compound; space group; functional; conduction-band effective mass [m₀]
magnesium copper oxide MgCuO2; Pmc2_1; ML-HSE06 with spin-orbit coupling where it matters, over all directions; 2.01
niobium fluoride NbF5; Pnma; ML-r2SCAN+rVV10; 7.7
YTlZnCu4S5; P21/m; ML-r2SCAN, over all directions; 0.56
calcium chromium oxide Ca3Cr2O8; P2_12_12_1; ML-DFT (r2SCAN); 12.9
cesium titanium oxide Cs4TiO4; P4_322; ML-r2SCAN+rVV10; 0.58
C4H7N5O2; P2_1/c; ML-r2SCAN+rVV10; 6.6
C6H8N4S; P21/c; ML-r2SCAN+rVV10; 4.9
Ba3MgTe4; P4/mmm; ML-r2SCAN+rVV10; 0.41
Pr3NbO4Cl6; P63/m; ML-DFT (r2SCAN); 4.4
C11H8Br2; P2_1; ML-r2SCAN+rVV10; 4.3
CdAs4Se7; C2/m; ML-r2SCAN+rVV10; 0.191
cadmium silver mercury iodide Cd2Ag6HgI12; I-42m; ML-r2SCAN+rVV10; 0.28
Zr3P6O17F8; P21/m; ML-r2SCAN+rVV10; 11.9
CdNa2Ge2Se6; Cc; ML-r2SCAN+rVV10; 0.52
barium sodium chloride BaNaCl3; P2_1/c; ML-r2SCAN+rVV10; 0.67
C13H8ZnN7S; P-1; ML-r2SCAN+rVV10; 7.4
zinc zirconium fluoride ZnZrF6; P312; ML-DFT (r2SCAN); 5.6
Ba2NbO3N; Immm; ML-DFT (r2SCAN); 0.35
CaTeF6; C2/m; ML-DFT (r2SCAN); 1.51
barium aluminum niobium oxide Ba2AlNbO6; I4/m; ML-DFT (r2SCAN); 1.28
Ba4Ta2O9; P-62m; ML-DFT (r2SCAN); 1.06
Eu3VI6Br2; P-4; ML-r2SCAN+U; 2.02
Ti3Tl2Cr2Sn2O14; Pm; ML-r2SCAN+U; 1.86
half-Heusler PbNiZr; -; ML-DFT (r2SCAN); 0.64